Estimated by a model fitted to DFT

monoclinic Ni3Sn4 (001)/cubic LaZn (100); estimated r2SCAN+rVV10; work of interfacial separation 2.32 J m⁻²
Pnma Sb2S3(100) on Cmcm La3TaO7(001); estimated r2SCAN+rVV10; work of interfacial separation 0.6 J m⁻²
tetragonal MgF2 (100)/orthorhombic RuGa2 (010); estimated r2SCAN+rVV10; work of interfacial separation 0.37 J m⁻²
P63/mmc Ru2B3(10-12) on P63mc AlN(10-10); estimated r2SCAN+rVV10 (remark: this method failed a lab check: work of separation); work of interfacial separation 3.24 J m⁻²
In (101) in contact with SrO-ended SrTiO3 (001) (cubic perovskite type); estimated r2SCAN+rVV10 (remark: this method failed a lab check: a work of adhesion's change between two substrates); work of separation (WoS) 0.62 J m⁻²
cubic HoTe (100)/B2 TiRe (100); estimated r2SCAN+rVV10; work of interfacial separation 2.87 J m⁻²
Zn (0001) in contact with RhSi (001) (FeSi type); estimated r2SCAN+rVV10 (remark: this method has passed no lab check, and failed one on pairs that react); work of separation (WoS) 1.82 J m⁻²
rhombohedral B6As (01-12)/hexagonal Ba4Ta2O9 (0001); estimated r2SCAN+rVV10; work of interfacial separation 0.47 J m⁻²
Fddd TiGe2(001) on Fm-3m Cu(100); estimated r2SCAN+rVV10; work of interfacial separation 2.86 J m⁻²
hexagonal Sc2O2S (0001)/orthorhombic OsAs2 (010); estimated r2SCAN+rVV10; work of interfacial separation 0.44 J m⁻²
hexagonal BaAg5 (10-10)/cubic ScSb (100); estimated r2SCAN+rVV10; work of interfacial separation 1.12 J m⁻²
trigonal Ta2C (01-11)/rock-salt LiI (100); estimated r2SCAN+rVV10 (remark: this method failed a lab check: work of separation); work of interfacial separation 0.62 J m⁻²